Q: What does ML-DFT-r2SCAN give for orthorhombic lithium actinium copper oxide (LiAc4CuO8) [Cmmm, orthorhombic]?
A: The electron effective mass m* is 1.56 m_e.

Task: estimate the ML-r2SCAN+rVV10 result for monoclinic C20H12Cu2O4 [C2/c, monoclinic].
Answer: electron effective mass m* 11.3 m_e

Q: What does ML-DFT-r2SCAN give for rhombohedral lanthanum iridium fluoride (LaIrF6) [R-3, rhombohedral]?
A: The electron effective mass m* is 3.8 m_e.

Q: What does ML-r2SCAN+rVV10 give for triclinic C5H5AuClNO [P-1, triclinic]?
A: The electron effective mass m* is 3.3 m_e.

Task: estimate the ML-DFT-r2SCAN result for orthorhombic lithium neodymium titanium oxide (LiNdTi2O6) [Pmc2_1, orthorhombic].
Answer: electron effective mass m* 2.8 m_e

Q: What does ML-DFT-r2SCAN give for rhombohedral Cl4 H3 Na1 [R-3c, rhombohedral]?
A: The electron effective mass m* is 0.49 m_e.

Q: What does ML-DFT-r2SCAN give for monoclinic gold phosphide (Au2P7) [C2/m, monoclinic]?
A: The electron effective mass m* is 0.52 m_e.

Q: What does ML-r2SCAN+U give for tetragonal Ba1 Bi2 Co2 Fe2 O10 [P4mm, tetragonal]?
A: The electron effective mass m* is 11.2 m_e.